compound	symmetry	case	theory	remark	defect formation energy E_f (E_F at midgap, most favorable chemical potentials) [eV]
monoclinic AgZnAlTe3	No. 8	hydrogen interstitial (H(i))	an ML model of the study of a defect (r2SCAN+rVV10, against HSE06's band edges)	further charges may be stable	1.37